crystal & method & remark & density (d) [g/cm3] \\
\hline
glassy La32.4Al5.7Ba2.4O59.5 & ML-r²SCAN+rVV10 & a learned potential made the glass & 5.86 \\
amorphous Y56Ta44 oxide & ML-r²SCAN+rVV10 & a learned potential made the glass & 6.76 \\
glassy Hf19.2Y13.4B3.6O63.8 & ML-r²SCAN+rVV10 & a learned potential made the glass & 7.39 \\
glassy silver-silicon-tellurium-selenium (47 at.% Ag, 8 at.% Si, 30 at.% Te and 15 at.% Se) & ML-r²SCAN+rVV10 & a learned potential made the glass & 6.84 \\
amorphous N59Lu20Si13Ta8 oxide & ML-r²SCAN+rVV10 & a learned potential made the glass & 4.74 \\
glassy germanium-arsenic-tellurium-sulfur (28 at.% Ge, 5 at.% As, 43 at.% Te and 24 at.% S) & ML-r²SCAN+rVV10 & a learned potential made the glass & 4.59 \\
amorphous Fe43Hf41Sr16 oxide & ML-r²SCAN+rVV10 & a learned potential made the glass & 6.96 \\
glassy Si19.7Ti13.7O66.7 & ML-r²SCAN+rVV10 & a learned potential made the glass & 2.71 \\
amorphous Co77B12Mo11 & ML-r2SCAN meta-GGA & a learned potential made the glass & 8.83 \\
amorphous Zr85Mg15 oxide & ML-r²SCAN+rVV10 & a learned potential made the glass & 5.26 \\
glassy Sn17.9Zn9.9Ge8.8O63.4 & ML-r²SCAN+rVV10 & a learned potential made the glass & 5.87 \\
glassy Si20.9Al7.2Ca4.7Ge3.2O63.9 & ML-r²SCAN+rVV10 & a learned potential made the glass & 2.65 \\
amorphous Nb39Ni33Ti28 oxide & ML-r²SCAN+rVV10 & a learned potential made the glass & 4.62 \\
glassy Zr16.5Hf10Ba5.7Sc3.6O64.2 & ML-r²SCAN+rVV10 & a learned potential made the glass & 6.31 \\
amorphous Ge28As42Sb9Se21 & ML-r²SCAN+rVV10 & a learned potential made the glass & 4.99 \\
amorphous Hf53Lu36Si11 oxide & ML-r²SCAN+rVV10 & a learned potential made the glass & 8.66 \\